Machine-learning estimates, not calculations

Hf0.5Zr0.5O2 in hafnia's polar orthorhombic form, with Hf and Zr in alternate (001) planes, complex of iron on the zirconium site and a vacant hafnium site / estimated HSE06 / pair binding energy at total charge -2: 0.32 eV
α-SnO (space group P4/nmm), complex of one F atom in an interstitial position and N occupying one O site at nearest-neighbour separation / ML-predicted HSE06 / binding energy at E_F = mid-gap: 0.47 eV
β-Si3N4, In at a site normally held by Si paired with a single B atom replacing Si at nearest-neighbour distance / ML-estimated HSE06 / binding energy of the neutral pair: 0.9 eV
diamond cubic Si (space group Fd-3m), first-neighbour pair formed by an interstitial Na atom and substitutional Co on the Si site / surrogate HSE06 / binding energy of the neutral pair: 1.07 eV
hexagonal La2O3, 1NN complex of As occupying one O site with a single Co interstitial / surrogate HSE06 / association energy for As_O(-1) + Co_i(-1) → As_O–Co_i(-2): 0.57 eV
anatase TiO2, nearest-neighbor pair of substitutional Ta on the Ti sublattice and a Ni atom occupying a Ti site / surrogate HSE06 / binding energy with pair and constituents neutral: 2.18 eV
cuprite Cu2O, complex of a Li interstitial and a Mn interstitial / ML-estimated HSE06 / binding energy (positive if they attract) (Fermi level at the conduction band's bottom): 0.64 eV
rutile SnO2 (space group P42/mnm), V_Sn-Co_i pair / ML-predicted HSE06 / binding energy (positive if they attract) (between neutral defects): 5.2 eV
cubic Sc2O3 (space group Ia-3), complex of a Mn_i interstitial and interstitial N / ML-predicted HSE06 / binding energy of the complex formed via Mn_i(+1) + N_i(-1) → Mn_i–N_i(0): 1.42 eV
ZB GaAs, interstitial Cl next to interstitial Mn / estimated HSE06 / binding energy of the complex formed via Cl_i(-1) + Mn_i(+1) → Cl_i–Mn_i(0): 0.97 eV
tetragonal SrTiO3 (space group I4/mcm, #140), defect pair of an interstitial vanadium atom and Sc at the Ti position / ML-predicted HSE / binding energy (positive if they attract) (Fermi level at the host's own trapped hole's level): 0.21 eV
zinc-blende GaP, complex of a single F atom replacing P and the V_P defect at nearest-neighbour separation / ML-estimated HSE06 / charge-neutral pair binding energy: 1.47 eV
4H-SiC (space group P63mc), Ag_Si-V_C pair / surrogate HSE06 / association energy for Ag_Si(-2) + v_C(+1) → Ag_Si–v_C(-1): 4.56 eV
α-Al2O3, Ti on Al's site next to interstitial Cu / estimated HSE06 / fixed-charge binding energy for Ti_Al(+1) + Cu_i(+1) → Ti_Al–Cu_i(+2): -0.1 eV
diamond, nearest-neighbor pair of substitutional Sb on the C sublattice and substitutional Ge on the C sublattice / ML-estimated HSE06 / binding energy (positive if they attract) (between neutral defects): -2.87 eV
polar orthorhombic HfO2, one Ni atom in place of a host Hf atom in the first coordination shell of W occupying one Hf site / estimated HSE06 / fixed-charge binding energy (q = -7): -0.89 eV
quartz-type GeO2, Sn atom occupying a Ge site next to a K interstitial / estimated HSE06 / binding energy evaluated at mid-gap: 0.1 eV
hafnon (HfSiO4), Zr at a site normally held by Si directly beside Cu substituting for Si / surrogate HSE06 / charge-conserving binding energy for Cu_Si(+1) + Zr_Si(0) → Cu_Si–Zr_Si(+1): 0.3 eV
bixbyite In2O3, nearest-neighbour pair of S on the O sublattice and substitutional S on the O site / ML-estimated HSE06 / binding energy associated with S_O(+2) + S_O(+4) → S_O–S_O(+6): -0.95 eV
wurtzite BeO, N_O-Zn_Be complex / estimated HSE06 / energy lowering upon pairing, N_O(+2) + Zn_Be(+1) → N_O–Zn_Be(+3): 0.04 eV
wurtzite GaN, nearest-neighbor pair of a N vacancy and a S_N substitution / estimated HSE06 / energy gain upon S_N(+1) + v_N(-1) → S_N–v_N(0): 1.03 eV
InGaZnO4 (space group P2/m), Hf on In's site next to P on Ga's site, an ordered alloy / estimated HSE06 / binding energy with the Fermi level at the valence band's top: -0.35 eV
monoclinic ZrO2 (space group P21/c), B on the Zr sublattice immediately neighbouring Ga substituting for Zr / ML-predicted HSE06 / charge-neutral pair binding energy: 1.34 eV
α-quartz SiO2 (space group P3221), S on O's site next to interstitial Fe / estimated HSE06 / binding energy (positive if they attract) (between neutral defects): 0.33 eV